Estimates for ideal, clean interfaces

- Hf(0001)/KNdS₂(101̄4) interface: surrogate r²SCAN+rVV10 (remark: this method failed a lab check: work of separation) W_sep 1.4 J m⁻²
- KAgO(110)/CaGeN₂(100) interface: surrogate r²SCAN+rVV10 W_sep 0.81 J m⁻²
- Mo₅Ge₃(100)/Nb₃Si₂(100) interface: surrogate r²SCAN+rVV10 W_sep 3.34 J m⁻²
- Ni₂B(110)/KHoS₂(101̄1) interface: surrogate r²SCAN+rVV10 (remark: this method failed a lab check: work of separation) W_sep 1.31 J m⁻²
- Ta₃N₅(110)/TiO₂(112) [I4₁/amd] interface: surrogate r²SCAN+rVV10 W_sep 1.31 J m⁻²
- ScGe(111)/MnIr(110) interface: surrogate r²SCAN+rVV10 W_sep 3.52 J m⁻²
- TiSi₂(111) [Fddd]/NaCl(100) interface: surrogate r²SCAN+rVV10 (remark: this method failed a lab check: work of separation) W_sep 0.25 J m⁻²
- Pna21 ZnGeN2(100) on Pnma Ca2SiO4(110): surrogate r²SCAN+rVV10 W_sep 1.09 J m⁻²
- film of Ir(001) on Ga₂O₃(0001) (corundum type): surrogate r²SCAN+rVV10 (remark: this method failed a lab check: a work of adhesion's change between two substrates) W_sep 1.39 J m⁻²
- SrH₂(100)/RbHoS₂(0001) interface: surrogate r²SCAN+rVV10 W_sep 0.19 J m⁻²
- CaO(100)/Bi₁₂SiO₂₀(100) interface: surrogate r²SCAN+rVV10 W_sep 0.85 J m⁻²
- Pnma Ir2Si(001) on P63/mmc Hf(10-10): surrogate r²SCAN+rVV10 W_sep 4.99 J m⁻²